We used a machine-learned model to estimate what the named method would give for every value below; these are not calculations or measurements. Some random noise has been added.

Density functional theory with estimated r2SCAN puts the segregation energy (final minus initial energy as the dopant leaves the semiconductor interior for the best interface site) for an extra F atom between lattice sites where Zn meets Si(111) (remark: an idealized interface) at -0.98 eV.
For Zr at an interstitial site bound to a vacant site bordered by four In in substitutional positions in germanium, the estimated HSE06 attachment energy (one extra neutral interstitial joining a neutral cluster, positive if bound) is 1.3 eV.
This section concerns a single Ni adatom directly beside a single Ru adatom in monolayer MoTe2 (remark: all defects neutral), whose defect-pair binding energy in estimated HSE06 is about 0.74 eV.
Going by estimated HSE06, the neutral binding energy (referenced to the two isolated neutral defects, positive if pairing is favoured) for Li at a site normally held by Si adjacent to Ni substituting for Ge in SiGe should be 0.98 eV.
Estimated r2SCAN minimum segregation energy (interface minus semiconductor interior, at the most favourable site) for an interstitial Mn atom at the boundary between Si(111) and a film of ErS (relaxed from COD 1527342) (remark: an idealized interface): -1.2 eV.
Evaluating the binding energy (neutral pair relative to its separate neutral parts, positive if bound) for substitutional Cu on the Ge site immediately neighbouring an extra Li atom between lattice sites in SiGe (F-43m) with estimated HSE06 gives about 1.39 eV.
Within the estimated HSE06 approximation, the complex binding energy (sum of the two neutral formation energies minus that of the neutral pair) for Re at a site normally held by Si paired with Na on the N sublattice at nearest-neighbour distance in Si2N2O takes the value 2.05 eV.
